# Approximate values from a learned model for real and hypothetical materials

Compound & Symmetry & System & Method & Remark & Result \\
\hline
Sc$_{5}$Rh$_{2}$ & Cmcm & - & ML-PBEsol & - & estimated VBM–CBM gap 0.00 eV \\
BiTaO4 & Pnna & Co on O's site & an ML model of the study of a defect (r²SCAN, against HSE06's band edges) & further charges may be stable & defect formation energy at mid-gap under the most favorable growth conditions 1.80 eV \\
SrZr(AsO$_{4}$)$_{2}$ & P$\bar{1}$ & vanadium incorporated on the Zr sublattice & ML-HSE06 & further charges may be stable & (-/0) charge transition level above the VBM 2.80 eV \\
AgPMoTeO$_{8}$ & P$\bar{1}$ & (10$\bar{1}$) face & an ML model of the study of adsorption in HSE06+D4 (starting from r²SCAN's structures) & - & H$_{2}$O adsorption energy (HSE06+D4) -0.83 eV \\
C$_{6}$H$_{6}$ClNO$_{2}$S & Cc & - & ML-r2SCAN & - & valence-band hole effective mass 10.4 m0 \\
trigonal CaMg$_{2}$As$_{2}$(10$\bar{1}$1)/cubic barium zirconate (100) & - & - & ML-r²SCAN+rVV10 with HSE06 band edges & - & VBO (CaMg$_{2}$As$_{2}$ relative to BaZrO$_{3}$) 3.39 eV \\
HgSb$_{2}$ & I4$_{1}$22 & - & ML-HSE06 & - & ion-clamped dielectric constant 22.0 \\
Mg$_{2}$SiO$_{4}$ & I4/mmm & V$_\text{Mg}$ defect, at the chemical potential limit most favorable to the defect & ML-r²SCAN with HSE06 band edges & further charges may be stable & formation energy ΔE$_{f}$ with the Fermi level at the center of the bandgap -0.89 eV \\
Sr$_{3}$Fe$_{2}$O$_{7}$ & Ccce & V$_\text{O}^{×}$ defect, O-rich chemical potentials & ML-r²SCAN+U & - & energy of formation 0.74 eV \\
a-SiO$_{2}$/a-HfO$_{2}$ (Ag oxide layer, 10.9×10¹⁴ cations cm⁻²) & - & - & ML-r2SCAN & a learned potential made the glass; this method failed a lab check; the HfO2 is largely crystalline & change in threshold voltage -0.945 V \\
monolayer GaS on ZrTe2 & - & - & ML-r²SCAN+rVV10 & - & unrelaxed work of adhesion 0.23 J m-2 \\
a-Ta$_{35}$As$_{17}$Se$_{48}$ & - & - & ML-r²SCAN with HSE06's shift & a learned potential made the glass; this method failed a lab check & estimated E$_{Tauc}$ 2.01 eV \\
film of B2 TiRe(100) on cubic zinc sulfide (110) & - & - & ML-r²SCAN+rVV10 & this method failed a lab check & work of separation 2.77 J m-2 \\
niobium diboride on zinc oxide (0001) & - & - & ML-r²SCAN with HSE06 band edges & this method failed a lab check & Schottky barrier Φ$_{n}$ -0.25 eV \\
a-Si$_{38}$Sb$_{22}$S$_{40}$ & - & - & ML-r²SCAN+rVV10 & a learned potential made the glass & density 3.06 g cm⁻³ \\
ZrCuAu$_{2}$ & Pmmn & - & ML-r2SCAN & - & estimated VBM–CBM gap 0.00 eV \\
AgCd$_{3}$GaS$_{5}$ & P1 & Ag$_\text{Cd}$ defect & ML-HSE06 & further charges may be stable & (-/0) charge transition level above the VBM 0.43 eV \\
BaV$_{5}$CuMo$_{3}$Se$_{11}$ & F$\bar{4}$3m & T = 300 K & ML-r2SCAN & - & lattice thermal conductivity κ$_{pure}$ of isotopically pure material 1.30 W/m·K \\
BaMg(BO3)F & Cm & - & ML-r2SCAN & - & ΔH$_{f}$ -3.18 eV per atom \\
amorphous Si0.7Ge0.3O2 on In2AsP & - & - & ML-r²SCAN with hybrid band edges & a learned potential made the glass; this method failed a lab check & conduction-edge offset (Si$_{0.7}$Ge$_{0.3}$O$_{2}$ relative to In$_{2}$AsP) 3.72 eV \\
Al6Zn3Se8S4 & Pmmm & - & ML-HSE06 with spin-orbit coupling & - & estimated VBM–CBM gap 2.36 eV \\
zinc-blende aluminum antimonide (100)/cubic lithium chloride (100) & - & - & ML-r²SCAN+rVV10 with HSE06 band edges & - & VBO (AlSb relative to LiCl) 4.37 eV \\
hafnium(0001) in contact with aluminum fluoride (01$\bar{1}$2) & - & - & ML-r²SCAN+rVV10 with HSE06 band edges & - & Schottky barrier Φ$_{n}$ 2.77 eV \\
ZnTaO$_{3}$F & P$\bar{1}$ & Li$_\text{Zn}$ defect & ML-r²SCAN with HSE06 band edges & further charges may be stable & (-/0) charge transition level above the VBM 1.29 eV \\